ML estimates for known or invented materials:

formula & symmetry & functional & remark & result \\
\hline
tetragonal La2Ir4Ge3Sb & P-4m2, No. 115 & ML-r²SCAN & - & estimated Eg 0.00 eV \\
In0.3125Ga0.6875As0.75Sb0.25/Al0.625Ga0.375As0.5Sb0.5 heterojunction on a (001) InP substrate & - & ML-HSE06 with spin–orbit coupling & this method failed a lab check & hole barrier from In0.3125Ga0.6875As0.75Sb0.25 into Al0.625Ga0.375As0.5Sb0.5 0.16 eV \\